Estimated by a model fitted to DFT

Task: estimate the surrogate r2SCAN+rVV10 result for fcc aluminum(111) with a rock-salt thorium monophosphide (100) overlayer.
Answer: work of separation W_sep 1.35 J/m²

Q: What does surrogate r2SCAN+rVV10 give for hexagonal carbon(0001) with a tetragonal Nb4O5(201) overlayer?
A: The work of separation W_sep is 0.34 J/m².

Task: estimate the surrogate r2SCAN+rVV10 result for hexagonal SrAs(10-10) with a hexagonal KSnAs(10-10) overlayer.
Answer: work of separation W_sep 0.79 J/m²

Q: What does surrogate r2SCAN+rVV10 give for Fm-3m Al(110) on Aem2 Bi2TeO5(100) (remark: this method failed a lab check: work of separation)?
A: The work of separation W_sep is 1.06 J/m².

Q: What does surrogate r2SCAN+rVV10 give for bcc sodium(110) with a fluorite-type PtIn2(111) overlayer?
A: The work of separation W_sep is 1.18 J/m².

Q: What does surrogate r2SCAN+rVV10 give for R-3c Al2O3(01-12) on I4/mmm Ba4As2O(101)?
A: The work of separation W_sep is 0.79 J/m².

Task: estimate the surrogate r2SCAN+rVV10 result for rhombohedral nickel carbide (10-14) with a hexagonal Nb2AlC(10-10) overlayer.
Answer: work of separation W_sep 2.9 J/m²

Task: estimate the surrogate r2SCAN+rVV10 result for L12 ScRh3(110) with a D03 triiron silicide (110) overlayer.
Answer: work of separation W_sep 4.64 J/m²

Q: What does surrogate r2SCAN+rVV10 give for trigonal Ho2O2Se(0001) with a cubic thorium mononitride (111) overlayer (remark: this method failed a lab check: work of separation)?
A: The work of separation W_sep is 3.01 J/m².

Task: estimate the surrogate r2SCAN+rVV10 result for monoclinic lanthanum tantalate (001) with a rock-salt erbium arsenide (100) overlayer (remark: this method failed a lab check: work of separation).
Answer: work of separation W_sep 0.77 J/m²

Q: What does surrogate r2SCAN+rVV10 give for tetragonal neodymium oxytelluride (103) with a L21 Co2FeAl(110) overlayer (remark: this method failed a lab check: work of separation)?
A: The work of separation W_sep is 1.63 J/m².

Q: What does surrogate r2SCAN+rVV10 give for β′-TaRu(101) with a tetragonal V8N(100) overlayer?
A: The work of separation W_sep is 5.61 J/m².

Task: estimate the surrogate r2SCAN+rVV10 result for rhombohedral aluminum fluoride (01-12) with an orthorhombic platinum monogermanide (101) overlayer (remark: this method failed a lab check: work of separation).
Answer: work of separation W_sep 0.32 J/m²

Task: estimate the surrogate r2SCAN+rVV10 result for rhombohedral MgPSe3(0001) with a hexagonal lanthanum(0001) overlayer (remark: this method failed a lab check: work of separation).
Answer: work of separation W_sep 1.71 J/m²

Q: What does surrogate r2SCAN+rVV10 give for P63/mmc V2AlC(0001) on Pm-3m Cu3Au(110)?
A: The work of separation W_sep is 3.8 J/m².

Q: What does surrogate r2SCAN+rVV10 give for cubic potassium zinc fluoride (100) with an orthorhombic barium hydride (100) overlayer?
A: The work of separation W_sep is 1.65 J/m².